These calculated values have been blurred a little, so none is exact

Compound; Symmetry; System; Method; Remark; Result
polar orthorhombic HfO2; Pca21; (La_Hf–V_O) defect complex; approximate HSE06; -; binding energy (positive if they attract) (La_Hf(-1) + v_O(-2) → La_Hf–v_O(-3)) 0.16 eV
alpha-quartz SiO2; P3221; (S_O–Cu_i) defect complex; approximate HSE06; S_O–Cu_i(+2) is lower with its parts further apart; binding energy (positive if they attract) (S_O(+1) + Cu_i(+1) → S_O–Cu_i(+2)) 0.25 eV
rhombohedral LaAlO3; -; (Sr_La–Sr_La) defect complex; approximate HSE06; the host may rearrange around Sr_La–Sr_La(+1); binding energy (positive if they attract) (Sr_La(0) + Sr_La(+1) → Sr_La–Sr_La(+1)) 0.68 eV
β-Ga2O3; -; Ge hopping between interstitial positions, 2+ charge state; approximate r2SCAN; -; migration barrier (along [0 1 0]) 0.57 eV